Machine-learning estimates, not calculations

Calculations on a film of TiS2(0001) [P-3m1] on CuGaO2(01-12) [R-3m] with surrogate r2SCAN+rVV10 yield a work of separation (WoS) of 0.53 J/m². Calculations on Pm-3m TiRe(100) on Pnma YCuS2(100) with surrogate r2SCAN+rVV10 (remark: this method failed a lab check: work of separation) yield a work of separation (WoS) of 1.98 J/m². Calculations on a film of Ta4N5(100) [I4/m] on IrGe(101) [Pnma] with surrogate r2SCAN+rVV10 yield a work of separation (WoS) of 2.45 J/m². With surrogate r2SCAN+rVV10, we obtain for a film of MoSi2(101) [I4/mmm] on HoTe(100) [Fm-3m] a work of separation (WoS) of 1.78 J/m². Calculations on a film of Mg(0001) [P63/mmc] on LaSb(100) [Fm-3m] with surrogate r2SCAN+rVV10 yield a work of separation (WoS) of 0.9 J/m². Calculations on I-42d CuAlSe2(110) on I41/a SrMoO4(112) with surrogate r2SCAN+rVV10 yield a work of separation (WoS) of 0.61 J/m². Calculations on a film of NbTe4(100) [P4/mcc] on RuSi(110) [P213] with surrogate r2SCAN+rVV10 (remark: this method failed a lab check: work of separation) yield a work of separation (WoS) of 1.34 J/m². With surrogate r2SCAN+rVV10, we obtain for P6/mmm LaZn5(11-21) on P21/c Pt5Se4(001) a work of separation (WoS) of 1.95 J/m². With surrogate r2SCAN+rVV10, we obtain for a film of CdF2(110) [Fm-3m] on Sb2Se3(101) [Pnma] a work of separation (WoS) of 0.63 J/m². Calculations on a film of Au(110) [Fm-3m] on Sr2GeSe4(100) [Ama2] with surrogate r2SCAN+rVV10 (remark: this method failed a lab check: work of separation) yield a work of separation (WoS) of 0.88 J/m². Calculations on a film of Tm(10-11) [P63/mmc] on RhSi(100) [P213] with surrogate r2SCAN+rVV10 yield a work of separation (WoS) of 3.73 J/m². With surrogate r2SCAN+rVV10, we obtain for Pnma CaTiO3(010) on P42/nmc HfO2(100) a work of separation (WoS) of 1.9 J/m². Calculations on a film of BiInO3(100) [Pna21] on CsPbBr3(110) [Pm-3m] with surrogate r2SCAN+rVV10 yield a work of separation (WoS) of 0.68 J/m². Calculations on Cu3Au(111) on TiSi2(001) (C49 structure) with surrogate r2SCAN+rVV10 (remark: this method has passed no lab check, and failed one on pairs that react) yield an interfacial cleavage energy of 2.82 J/m². Calculations on a film of TaNi2(112) [I4/mmm] on Ta(100) [Im-3m] with surrogate r2SCAN+rVV10 yield a work of separation (WoS) of 4.86 J/m². With surrogate r2SCAN+rVV10, we obtain for a film of Si(111) [Fd-3m] on CaWO4(101) [I41/a] a work of separation (WoS) of 0.97 J/m². With surrogate r2SCAN+rVV10, we obtain for F-43m BeS(100) on R-3c IrF3(10-14) a work of separation (WoS) of 2.93 J/m². Calculations on a film of ScPO4(110) [I41/amd] on Zn2V2O7(110) [C2/m] with surrogate r2SCAN+rVV10 yield a work of separation (WoS) of 0.68 J/m². Calculations on P4/nmm BiOBr(001) on P-4m2 InGaP2(112) [zincblende (110)] with surrogate r2SCAN+rVV10 yield a work of separation (WoS) of 0.2 J/m². With surrogate r2SCAN+rVV10, we obtain for a film of Cs(100) [Im-3m] on Ca2AsI(10-14) [R-3m] (remark: this method failed a lab check: work of separation) a work of separation (WoS) of 0.27 J/m². Calculations on the SnO2(100) (rutile structure)/Bi(0001) interface with surrogate r2SCAN+rVV10 (remark: this method failed a lab check: a work of adhesion's change between two substrates) yield an interfacial cleavage energy of 0.51 J/m². Calculations on a film of TiSb2(101) [I4/mcm] on RbTmO2(10-11) [R-3m] with surrogate r2SCAN+rVV10 (remark: this method failed a lab check: work of separation) yield a work of separation (WoS) of 1.05 J/m². With surrogate r2SCAN+rVV10, we obtain for a film of PdHg(110) [P4/mmm] on Ru7B3(0001) [P63mc] a work of separation (WoS) of 2.9 J/m². Calculations on Pm-3m Na3OCl(110) on P-4m2 CdZnTe2(100) [zincblende (110)] with surrogate r2SCAN+rVV10 yield a work of separation (WoS) of 0.82 J/m².